{"formula": "SrCuInSe₃", "sg": "P2₁/m", "xc": "ML-r²SCAN+rVV10", "remark": "without LO-TO splitting", "highest zone-center phonon [cm-1]": 202}
{"formula": "CsNdSe2", "sg": "R-3m", "case": "Se on Cs's site, in the growth that favours it most", "xc": "ML-r²SCAN+rVV10 with HSE06 band edges", "remark": "further charges may be stable", "formation energy with Fermi level in mid gap [eV]": 1.30}